compound & space group & functional & ω$_{p}$ [eV] \\
\hline
Sr6PdAg2 & P21/c & ML-r2SCAN meta-GGA & 2.00 \\
Sc3P3Pd5Pt10 & P4/mmm & ML-r2SCAN meta-GGA & 2.91 \\
Mn9Rh2Te9 & P-3 & ML-r2SCAN meta-GGA & 1.43 \\
ErRh2Si3 & P6/mmm & ML-r2SCAN meta-GGA & 4.09 \\